Provenance: each value below was estimated by a machine-learned model emulating the named method, and none was calculated or measured. Some random noise has been added.

The binding energy (positive if they attract) (between neutral defects) that surrogate hybrid DFT (HSE06) assigns to Na_i-As_Si in zincblende Si0.5Ge0.5 (chemically ordered alloy) is about 0.5 eV.
Modelling a C interstitial defect neighboring a Cu interstitial defect in zinc-blende SiGe (F$\bar{4}$3m, long-range-ordered alloy) with surrogate hybrid DFT (HSE06), one finds that the binding energy for neutral defects (positive means attraction) is 1.6 eV.
Our surrogate DFT (r2SCAN) estimate of the interfacial work of separation (both surfaces relaxed, impurity retained by the one that binds it more strongly) for the In(101)/TiSi-terminated Mn5Si3-type Ti5Si3(10-11) interface after the addition of an amount of chlorine equivalent to 0.92 ML (remark: not checked against measurements) is 0.1 J/m^2.
The surrogate DFT (r2SCAN) number for the relaxed interfacial work of separation of Rh(001) on delafossite-type PtCoO2(01-12) with a sheet density of 5.8e14 fluorine atoms per cm² where the two meet (remark: not checked against measurements) is 1.4 J/m^2.
We consider Rh(111) deposited over 7.4e14 atoms/cm² of sulfur on antifluorite-type Li2O(111) (remark: this method failed a lab check: a work of adhesion's change between two substrates), for which the surrogate r2SCAN+rVV10 relaxed film-substrate work of separation is about 0.43 J/m^2.
We consider the interface between Pb(001) and Ti-terminated 211 MAX-type Ti2AlC(0001) containing a sheet density of 8.3e14 silicon atoms per cm² (remark: not checked against measurements), for which the surrogate DFT (r2SCAN) relaxed separation work is 1.2 J/m^2.
System: Gd3Si5 on SiGe(001) with an interstitial chlorine atom at the interface (remark: an idealized interface); functional: surrogate DFT (r2SCAN); interface segregation energy: -4.9 eV.
The surrogate hybrid DFT (HSE06) binding energy (positive if they attract) (between neutral defects) for Au on Ge's site next to Co on Ge's site in diamond-cubic Ge (Fd-3m) is 0.2 eV.
Next is the W(110)/molybdenum disilicide-type MoSi2(101) stack with chlorine at 4.9 atoms per nm² between the layers (remark: not checked against measurements), where surrogate DFT (r2SCAN) puts the film-substrate work of separation (including relaxation, with the impurity remaining on the surface where it is more stable) at 0.94 J/m^2.
Our surrogate DFT (r2SCAN) estimate of the relaxed separation energy per unit area for an overlayer of Mo(110) on rock salt-type ZrN(110) with an amount of boron equivalent to 1 ML at the buried interface (remark: not checked against measurements) is 4.00 J/m^2.
For arsenic at a site normally held by Si at an interface site in the Ga/SiGe(001) stack (remark: an idealized interface), the surrogate DFT (r2SCAN) interfacial dopant segregation energy is about -1.09 eV.
Within surrogate DFT (r2SCAN), the work of separation (relaxed separated slabs minus the joined interface, per unit area, with the impurity on its preferred side) for the Cu(111)/ZrO2-terminated cubic perovskite-type BaZrO3(001) junction incorporating 1.1e15 atoms/cm² of chlorine (remark: not checked against measurements) comes to about 0.3 J/m^2.
The predicted dopant segregation energy (best interface site relative to the semiconductor interior, negative if the interface is preferred) for the iron interstitial at the interface of Si(110) with an overlayer of Ta (bcc) (remark: an idealized interface), using surrogate DFT (r2SCAN), is -2.92 eV.
The value we adopt for the surrogate hybrid DFT (HSE06) overall binding energy of the dopant-decorated vacancy BeTeV in diamond-cubic Ge (Fd-3m) (remark: all defects neutral) is 3.7 eV.
With the surrogate hybrid DFT (HSE06) functional, the binding energy (positive if they attract) (between neutral defects) for the Cu–N complex (Cu_Mo–N_S) in 2H-MoS2 (P6_3/mmc, #194) works out to about 0.2 eV.
Method: surrogate hybrid DFT (HSE06); property: incremental binding energy (separate cluster and interstitial minus the combined complex, all neutral); structure: the complex formed when the tantalum interstitial joins a vacancy decorated with one Zn on adjacent substitutional sites in Si; value: about 2.8 eV.
